Q: What does ML-r²SCAN+rVV10 give for Bi$_{4}$Ca$_{9}$N$_{4}$Sr$_{3}$ [P$\bar{1}$]?
A: The highest longitudinal phonon frequency at gamma is 485 cm-1.

Task: estimate the ML-DFT-r2SCAN result for Bi$_{2}$MoTi$_{2}$ [Pbcm].
Answer: density 8.8 g/cm³

Task: estimate the ML-r²SCAN shifted to the HSE06 gap result for As$_{8}$KLa$_{4}$Li$_{8}$Na$_{3}$ [Pccm].
Answer: efficiency of an ideal solar cell 0.5 μm thick by direct absorption 23 %

Task: estimate the ML-r²SCAN+rVV10 and r²SCAN result for BaSrZnAs2 [Cmc21].
Answer: strongest infrared line 153 cm-1

Q: What does ML-DFT-r2SCAN give for La$_{9}$Nb$_{7}$Pd$_{6}$Pt$_{21}$Rh [F$\bar{4}$3m]?
A: The resistivity times mean free path is 38 ×10⁻¹⁶ Ω m².

Q: What does ML-r²SCAN+rVV10 and r²SCAN give for Ag2WO4 [Cc]?
A: The strongest infrared line is 745 cm-1.

Task: estimate the ML-r²SCAN+rVV10 result for Mg3SeSO [P-3m1] (absolute temperature 300 K).
Answer: median free path (heat carriers) 10 nm

Task: estimate the ML-DFT-HSE06 result for Br$_{2}$Mn$_{4}$Te$_{3}$ [P$\bar{3}$m1].
Answer: estimated least direct gap 2.0 eV

Q: What does ML-DFT-r2SCAN give for Ga2OSe2 [Pnma]?
A: The vibrational free energy (1000 K) is -359 meV/atom.

Q: What does ML-r²SCAN+rVV10 shifted to the HSE06 gap give for H$_{3}$K$_{2}$Na [Cmcm]?
A: The birefringence at 589 nm is 0.009.

Task: estimate the ML-r²SCAN+rVV10 result for TaS$_{2}$(0001) (P6$_{3}$/mmc) on top of HfGeO$_{4}$(103) (I4$_{1}$/a).
Answer: shortest distance across 2.6 Å

Q: What does ML-DFT-r2SCAN give for MnNa$_{4}$S$_{8}$Y$_{3}$ [R$\bar{3}$m]?
A: The interband ε2 (1.25 eV) is 0.9.

Task: estimate the ML-r²SCAN with HSE06 band edges result for Pd$_{5}$B$_{2}$/InP(001) (remark: this method failed a lab check).
Answer: hole barrier 0.9 eV

Q: What does ML-DFT-r2SCAN give for B$_{4}$Ir$_{4}$RhY$_{2}$ [Fmmm]?
A: The elastic constant (C11) is 444 GPa.

Task: estimate the ML-r²SCAN+rVV10 and r²SCAN result for BaMg$_{3}$Te$_{4}$ [Pm$\bar{3}$m].
Answer: hole polaron mass 0.7 m_e

Q: What does ML-DFT-r2SCAN give for CoZn$_{6}$ [R$\bar{3}$m]?
A: The log moment slope with log volume is 1.9.

Q: What does ML-r²SCAN+rVV10 shifted to the HSE06 gap give for CaFH [P4/nmm]?
A: The onset of direct absorption at 1 per μm is 5.7 eV.

Task: estimate the ML-DFT-r2SCAN result for Mg4MnInGaAg [P-3m1].
Answer: Poisson ratio 0.30

Q: What does ML-DFT-r2SCAN give for Ag$_{2}$O$_{3}$Si [Cmc2$_{1}$]?
A: The distance to the next conduction band is 3.2 eV.

Task: estimate the ML-DFT-r2SCAN result for Y6Sc2InGaC10 [P4/nmm].
Answer: reflectance (633 nm) 43 %

Q: What does ML-DFT-r2SCAN give for Ra2LaPaO6 [P21/c]?
A: The electron density of states mass is 23 m_e.

Q: What does ML-r²SCAN+U give for AlIrMg$_{2}$O$_{6}$ [P2]?
A: The Debye temperature of the mean phonon frequency is 790 K.

Q: What does ML-DFT-r2SCAN give for Al$_{2}$InNi$_{9}$ [P4/mmm]?
A: The sunlight absorbed by an opaque piece is 33 %.

Q: What does ML-DFT-r2SCAN give for PdSi$_{3}$Sr$_{2}$ [Fmmm]?
A: The interband ε2 (5 eV) is 6.2.